# Surrogate-model predictions for materials that may not exist

tetragonal RbAlF4 (001) covered by rock-salt NbN (100) | ML-r2SCAN+rVV10 with HSE06 band edges (remark: this method failed a lab check) | electron barrier 4.86 eV
Immm V3B4(001) on R-3m TlSbTe2(11-20) | ML-r2SCAN+rVV10 with HSE06 band edges (remark: this method failed a lab check) | electron barrier -0.04 eV
rhombohedral Sr3P2O8 (0001) covered by inverse perovskite Ti3AlN (110) | ML-r2SCAN+rVV10 with HSE06 band edges (remark: this method failed a lab check) | electron barrier 1.97 eV
tetragonal AgGaSe2 (101) covered by tetragonal Pt3Ge (101) | ML-r2SCAN+rVV10 with HSE06 band edges (remark: this method failed a lab check) | electron barrier 0.54 eV
cubic antiperovskite Ca3PN (110) covered by cubic SrTl (100) | ML-r2SCAN+rVV10 with HSE06 band edges (remark: this method failed a lab check) | electron barrier 1.22 eV
I41/amd YSi2(001) on Fm-3m KF(100) | ML-r2SCAN+rVV10 with HSE06 band edges (remark: this method failed a lab check) | electron barrier 2.86 eV
Fm-3m ScS(100) on Pmn21 Cu2MgSiSe4(010) | ML-r2SCAN+rVV10 with HSE06 band edges (remark: this method failed a lab check) | electron barrier 0.30 eV
orthorhombic Si2N2O (010) covered by face-centered cubic Th (100) | ML-r2SCAN+rVV10 with HSE06 band edges (remark: this method failed a lab check) | electron barrier 3.25 eV
Pmmn RuB2(100) on Pnma YF3(010) | ML-r2SCAN+rVV10 with HSE06 band edges (remark: this method failed a lab check) | electron barrier 3.87 eV
Fd-3m TiW(100) [bcc (100)] on R-3c Al6Ge5(10-11) | ML-r2SCAN+rVV10 with HSE06 band edges (remark: this method failed a lab check) | electron barrier 0.54 eV
I4/mmm MoSi2(001) on Pmc21 ScAlN2(100) [wurtzite (11-20)] | ML-r2SCAN+rVV10 with HSE06 band edges (remark: this method failed a lab check) | electron barrier 1.52 eV
R-3m Bi4Se3(0001) on C2/c Ba2ZnO3(010) | ML-r2SCAN+rVV10 with HSE06 band edges (remark: this method failed a lab check) | electron barrier 3.74 eV
P6/mmm MgB2(10-11) on R-3 In6WO12(11-20) | ML-r2SCAN+rVV10 with HSE06 band edges (remark: this method failed a lab check) | electron barrier -0.02 eV
cubic CaTe (100) covered by rock-salt NbN (100) | ML-r2SCAN+rVV10 with HSE06 band edges (remark: this method failed a lab check) | electron barrier 0.42 eV
zinc-blende BN (100) covered by hexagonal V2AlC (0001) | ML-r2SCAN+rVV10 with HSE06 band edges (remark: this method failed a lab check) | electron barrier 2.50 eV
bixbyite Dy2O3 (110) covered by tetragonal Sn (100) | ML-r2SCAN+rVV10 with HSE06 band edges (remark: this method failed a lab check; 4f levels left out) | electron barrier 1.82 eV
hexagonal InGaO3 (11-20) covered by TiSi2 (111) (Fddd) | ML-r2SCAN+rVV10 with HSE06 band edges (remark: this method failed a lab check) | electron barrier -0.07 eV
α-GaF3 (0001) covered by face-centered cubic Al (111), coincidence cell 2 | ML-r2SCAN+rVV10 with HSE06 band edges (remark: this method failed a lab check) | electron barrier 1.29 eV
Pnma SrRuO3(010) on Fm-3m Li3Sb(111) | ML-r2SCAN+rVV10 with HSE06 band edges (remark: this method failed a lab check) | electron barrier 1.16 eV
trigonal MgBe2N2 (0001) covered by tetragonal WSi2 (101) | ML-r2SCAN+rVV10 with HSE06 band edges (remark: this method failed a lab check) | electron barrier 3.67 eV
orthorhombic AlInN2 (100) [wurtzite (11-20)] covered by cubic SrHg (100) | ML-r2SCAN+rVV10 with HSE06 band edges (remark: this method failed a lab check) | electron barrier 0.98 eV
Pm-3m Pd3Sn(110) on P-4m2 CdZnTe2(100) [zincblende (110)] | ML-r2SCAN+rVV10 with HSE06 band edges (remark: this method failed a lab check) | electron barrier 0.87 eV
InSe (0001) (P63/mmc) covered by trigonal Sb2Te (0001) | ML-r2SCAN+rVV10 with HSE06 band edges (remark: this method failed a lab check) | electron barrier -0.11 eV
cubic ZnAl2O4 (100) covered by tetragonal ZrAl3 (001), coincidence cell 3 | ML-r2SCAN+rVV10 with HSE06 band edges (remark: this method failed a lab check) | electron barrier 2.10 eV